# Output of a DFT surrogate for materials that may not exist (not simulated directly)

Within ML-r2SCAN, Sr2Lu2Te in R-3m is found to have a bulk resistivity at room temperature of 63 micro-ohm cm.
Within ML-r2SCAN, TiSiSb in P4/nmm is found to have a bulk resistivity at room temperature of 21.1 micro-ohm cm.
Within ML-r2SCAN, PtY6Sb2 in P-62m is found to have a bulk resistivity at room temperature of 101 micro-ohm cm.
InZn2 in P4/mmm was studied in ML-PBEsol, where its bulk resistivity at room temperature equals 8.0 micro-ohm cm.